Estimates for ideal, clean interfaces

R-3m RbDyO2(10-14) on I4/mmm Bi2O2Se(101) by ML-predicted r2SCAN+rVV10 -> work of separation (WoS) 0.75 J/m²
P42/mnm GeO2(110) on Fm-3m Cs2GeF6(110) by ML-predicted r2SCAN+rVV10 -> work of separation (WoS) 0.38 J/m²
Fm-3m Co2MnSi(211) on Fm-3m Au(100) by ML-predicted r2SCAN+rVV10 -> work of separation (WoS) 2.98 J/m²
cubic NaCl(100) with a tetragonal SrGa₄(112) overlayer by ML-predicted r2SCAN+rVV10 (remark: this method failed a lab check: work of separation) -> work of separation (WoS) 0.31 J/m²